Estimates for ideal, clean interfaces

Cr₅B₃(101) on top of Bi₂O₂Se(103) was studied in ML-predicted r²SCAN+rVV10 (remark: this method failed a lab check: work of separation), where its W_sep equals 2.47 J m-2. Fd-3m TiW(100) [bcc (100)] on P4/nmm NaMgAs(001) was studied in ML-predicted r²SCAN+rVV10 (remark: this method failed a lab check: work of separation), where its W_sep equals 0.8 J m-2. CaSe(100) on top of SrZn₂As₂(101̄1) was studied in ML-predicted r²SCAN+rVV10, where its W_sep equals 0.75 J m-2. Within ML-predicted r²SCAN+rVV10, Hf(0001) on top of bcc W(100) is found to have a W_sep of 5.54 J m-2.